According to ML-r²SCAN+U and HSE06, HfMg2Sr3O9 [C2, monoclinic] has a total (electronic + ionic) dielectric constant of 18.1.

At the ML-r²SCAN level, PaScBa2O6 [P-62m, hexagonal] shows a total (electronic + ionic) dielectric constant of 23.1.

At the ML-r²SCAN+rVV10 level, PaCaK2I9 [Pc, monoclinic] shows a total (electronic + ionic) dielectric constant of 7.6.

According to ML-r²SCAN, TaSnKO5 [C2/c, monoclinic] has a total (electronic + ionic) dielectric constant of 19.7.

According to ML-r²SCAN and r²SCAN+rVV10, HgSr2S5 [Pnma, orthorhombic] has a total (electronic + ionic) dielectric constant of 10.5.

At the ML-r²SCAN+U, with HSE06's ε∞ level, ZrCu4Gd4La4GeO20 [P-1, triclinic] shows a total (electronic + ionic) dielectric constant of 22.9.

At the ML-r²SCAN and r²SCAN+rVV10 level, NbNa3Se4 [P-43m, cubic] shows a total (electronic + ionic) dielectric constant of 4.82.

At the ML-r²SCAN level, Ga3In2Al3P8 [P-43m, cubic] shows a total (electronic + ionic) dielectric constant of 11.0.